{"formula": "Y2Si2O7(010) on ZnSnF6(01-12)", "xc": "ML-r²SCAN+rVV10", "remark": "this method failed a lab check", "work of interfacial separation [J m⁻²]": 0.82}
{"formula": "Pd8AgCd3Hg8S4", "sg": "Cm", "xc": "ML-r²SCAN+rVV10", "compression modulus [GPa]": 80}
{"formula": "Pd2ZnO3(001) surface", "sg": "I41/amd", "xc": "ML-r2SCAN", "surface energy γ [J m⁻²]": 1.43}
{"formula": "amorphous Si:H (25 at.% H, 1.898 g/cc)", "xc": "ML-r²SCAN+rVV10", "remark": "a learned potential made the glass", "formation energy relative to the pure elements [eV/atom]": 0.23}